ML estimates for real and hypothetical materials

[ML-DFT (r2SCAN)] NdMn2Si2 (space group I4/mmm): width of the hyperbolic frequency range = 0.000 eV
[ML-DFT (r2SCAN)] Cr9CuIr2Se6 (space group Imm2): width of the hyperbolic frequency range = 0.000 eV
[ML-DFT (r2SCAN)] YbFe4In8 (space group Pmn21): width of the hyperbolic frequency range = 0.000 eV
[ML-DFT (r2SCAN)] LaMg2Zn2SnGe (space group I4/mmm): width of the hyperbolic frequency range = 0.000 eV
[ML-DFT (r2SCAN)] Ba2Pt5In5 (space group Amm2): width of the hyperbolic frequency range = 0.000 eV
[ML-DFT (r2SCAN)] VNi6Ge6 (space group Immm): width of the hyperbolic frequency range = 0.000 eV
[ML-r2SCAN+rVV10] Mg2LaPd3Sb4 (space group P-4m2): width of the hyperbolic frequency range = 0.000 eV
[ML-DFT (r2SCAN)] YLuSi2Ge2Pt4 (space group I4/mmm): width of the hyperbolic frequency range = 0.000 eV
[ML-DFT (r2SCAN)] Ba2AgAuZn (space group P21/m): width of the hyperbolic frequency range = 0.000 eV
[ML-DFT (r2SCAN)] ZrMn3Al9 (space group C2/m): width of the hyperbolic frequency range = 0.000 eV
[ML-DFT (r2SCAN)] Rh2PtSbB (space group P4/mmm): width of the hyperbolic frequency range = 0.000 eV
[ML-DFT (r2SCAN)] RhZnAl2 (space group P63mc): width of the hyperbolic frequency range = 0.021 eV
[ML-DFT (r2SCAN)] In2GaCu4AsPd8 (space group R-3m): width of the hyperbolic frequency range = 0.000 eV
[ML-DFT (r2SCAN)] Ca4IrZn3 (space group Pmm2): width of the hyperbolic frequency range = 0.000 eV
[ML-DFT (r2SCAN)] Sc4Ag3Al (space group R-3m): width of the hyperbolic frequency range = 0.000 eV
[ML-DFT (r2SCAN)] Mg6PdHg2 (space group P-62m): width of the hyperbolic frequency range = 0.000 eV
[ML-DFT (r2SCAN)] Zr3Ta18S2O3 (space group C2/m): width of the hyperbolic frequency range = 0.000 eV
[ML-DFT (r2SCAN)] CaIrZnY (space group Amm2): width of the hyperbolic frequency range = 0.000 eV
[ML-r2SCAN+U] Cr2PuO6 (space group I4/mmm): width of the hyperbolic frequency range = 0.011 eV
[ML-DFT (r2SCAN)] SrZnNi3Pt2Rh (space group P-6m2): width of the hyperbolic frequency range = 0.000 eV
[ML-DFT (r2SCAN)] Y6MoSc (space group Amm2): width of the hyperbolic frequency range = 0.000 eV
[ML-DFT (r2SCAN)] SrPt2Sn2 (space group I4/mcm): width of the hyperbolic frequency range = 0.000 eV
[ML-DFT (r2SCAN)] ZrInMg (space group P-62m): width of the hyperbolic frequency range = 0.000 eV
[ML-DFT (r2SCAN)] Al3Pd2Ga4 (space group C2/m): width of the hyperbolic frequency range = 0.000 eV